Machine-learning estimates, not calculations

ML-estimated r2SCAN+rVV10 predicts that antifluorite Rh₂P(110) on monoclinic Sr₂Ru₃O₁₀(100) has an ideal work of separation of 1.4 J m⁻².
ML-estimated r2SCAN+rVV10 gives tetragonal Fe₂B(101) on cubic NaF(100) (remark: this method failed a lab check: work of separation) an ideal work of separation of 0.6 J m⁻².
ML-estimated r2SCAN+rVV10 gives cubic VN(100) on cubic PbSe(100) (remark: this method failed a lab check: work of separation) an ideal work of separation of 0.7 J m⁻².
ML-estimated r2SCAN+rVV10 predicts that hexagonal NbSe₂(0001) on cubic V₃Sb(111) has an ideal work of separation of 2.4 J m⁻².
ML-estimated r2SCAN+rVV10 predicts that fcc Pd(111) on cubic ZnSe(111)A (remark: this method failed a lab check: work of separation) has an ideal work of separation of 1.4 J m⁻².
ML-estimated r2SCAN+rVV10 predicts that cubic CeO₂(110) on pyrochlore Ca₂Nb₂O₇(110) has an ideal work of separation of 1.3 J m⁻².
ML-estimated r2SCAN+rVV10 gives Fd-3m Mg2GeO4(111) on I41/amd ScPO4(100) an ideal work of separation of 1.9 J m⁻².
ML-estimated r2SCAN+rVV10 gives orthorhombic ScGe₂(010) on trigonal CaZn₂P₂(101̄1) (remark: this method failed a lab check: work of separation) an ideal work of separation of 1.5 J m⁻².
ML-estimated r2SCAN+rVV10 predicts that the La(001)–B-terminated aluminium diboride-type ScB₂(112̄1) interface (remark: this method has passed no lab check, and failed one on pairs that react) has an ideal work of separation of 3.4 J m⁻².
ML-estimated r2SCAN+rVV10 gives bcc Mo(110) on zircon-type ZrSiO₄(100) (remark: this method failed a lab check: work of separation) an ideal work of separation of 1.4 J m⁻².
ML-estimated r2SCAN+rVV10 predicts that Fd-3m HfMo2(100) on P21/m ZrS3(001) (remark: this method failed a lab check: work of separation) has an ideal work of separation of 2.9 J m⁻².
ML-estimated r2SCAN+rVV10 predicts that cubic LaPb₃(110) on hexagonal Zr(101̄0) has an ideal work of separation of 2.3 J m⁻².
ML-estimated r2SCAN+rVV10 predicts that hexagonal MoTe₂(0001) on hexagonal GaN(0001)A has an ideal work of separation of 0.7 J m⁻².
ML-estimated r2SCAN+rVV10 predicts that TaN(101̄0) [P6̄m2] on orthorhombic BiInO₃(110) (remark: this method failed a lab check: work of separation) has an ideal work of separation of 1.1 J m⁻².
ML-estimated r2SCAN+rVV10 gives rock-salt InTe(100) on orthorhombic PtGeSe(010) (remark: this method failed a lab check: work of separation) an ideal work of separation of 0.7 J m⁻².
ML-estimated r2SCAN+rVV10 gives I-4 ZnGa2Se4(100) on Pna21 CdP2(110) an ideal work of separation of 0.3 J m⁻².
ML-estimated r2SCAN+rVV10 predicts that bcc V(110) on B2 TiRe(110) has an ideal work of separation of 5.7 J m⁻².
ML-estimated r2SCAN+rVV10 gives α-Ga(100) on hexagonal Ta₅N₆(0001) an ideal work of separation of 2.3 J m⁻².
ML-estimated r2SCAN+rVV10 gives P-62m Pt2Ge(10-10) on P4/nmm LiOH(001) (remark: this method failed a lab check: work of separation) an ideal work of separation of 0.4 J m⁻².
ML-estimated r2SCAN+rVV10 predicts that bcc Cr(111) on rhombohedral BiI₃(011̄2) (remark: this method failed a lab check: work of separation) has an ideal work of separation of 1.8 J m⁻².
ML-estimated r2SCAN+rVV10 predicts that tetragonal W₂B(001) on cubic RbBr(100) (remark: this method failed a lab check: work of separation) has an ideal work of separation of 0.5 J m⁻².
ML-estimated r2SCAN+rVV10 gives cubic PbS(100) on cubic RuSi(100) an ideal work of separation of 1.4 J m⁻².
ML-estimated r2SCAN+rVV10 gives hexagonal Ti₅Si₃(101̄0) on hexagonal NbSe₂(0001) an ideal work of separation of 2.8 J m⁻².
ML-estimated r2SCAN+rVV10 predicts that hexagonal LaCu₂(0001) on MoSi2-type TaNi₂(112) has an ideal work of separation of 3.6 J m⁻².
ML-estimated r2SCAN+rVV10 predicts that tetragonal CuGaTe₂(110) on cubic PbSe(110) has an ideal work of separation of 0.8 J m⁻².
ML-estimated r2SCAN+rVV10 gives cubic ZrRh₃(111) on hexagonal MoN(112̄0) an ideal work of separation of 4.4 J m⁻².
ML-estimated r2SCAN+rVV10 gives Td-WTe₂(001) on cubic Li₂S(111) (remark: this method failed a lab check: work of separation) an ideal work of separation of 0.3 J m⁻².
ML-estimated r2SCAN+rVV10 predicts that P-3m1 NiTe2(0001) on I4/mmm In(110) has an ideal work of separation of 0.7 J m⁻².
ML-estimated r2SCAN+rVV10 predicts that orthorhombic FeAl₃Si₂(100) on anti-ThCr2Si2-type La₂BiO₂(103) has an ideal work of separation of 1.3 J m⁻².
ML-estimated r2SCAN+rVV10 gives orthorhombic Mg₂SiO₄(100) on tetragonal HfO₂(001) an ideal work of separation of 1.2 J m⁻².
ML-estimated r2SCAN+rVV10 gives rhombohedral Ni₃C(011̄2) on rhombohedral Ti₂O₃(0001) an ideal work of separation of 3.2 J m⁻².
ML-estimated r2SCAN+rVV10 predicts that tetragonal Ta₃B₂(100) on cubic MgAg(110) has an ideal work of separation of 2.7 J m⁻².